# Estimates from a network trained on simulations for real and hypothetical materials (not simulated directly)

1. Sc3HfH8 in I4/mmm: ML-r2SCAN meta-GGA bulk resistivity at room temperature 21.4 μΩ cm
2. amorphous Al$_{0.5}$Sr$_{0.32}$Si$_{0.18}$O$_{1.43}$: ML-HSE06 hybrid DFT (remark: a learned potential made the glass) predicted E$_{g}$ including tail states 5.10 eV